Mercury on the bismuth site in Bi4HgAs4Se (R3m, no. 160) (in the growth that favours it most) was studied in ML-r2SCAN+rVV10 with HSE06 band edges (remark: further charges may be stable), where its charge-state -1 formation energy (E_F at the VB maximum) equals 0.62 eV.